| Formula | Theory | Remark | Hole barrier from the first layer into the second [eV] |
|---|---|---|---|
| Hg0.1875Cd0.8125S0.75Te0.25/CdSe, pseudomorphic on GaSb(001) | ML-HSE06 with spin–orbit coupling | this method failed a lab check | 0.19 |
| Al0.5In0.5P/Cd0.0625Zn0.9375Te, pseudomorphic on InAs0.75P0.25(110) | ML-HSE06 with spin–orbit coupling | this method failed a lab check | -0.39 |
| In0.25Ga0.75As/In0.1875Ga0.8125Sb on InP(001) | ML-HSE06 with spin–orbit coupling | this method failed a lab check | -0.81 |
| GaAs/InP0.4375As0.5625, pseudomorphic on GaSb(110) | ML-HSE06 with spin–orbit coupling | this method failed a lab check | 0.39 |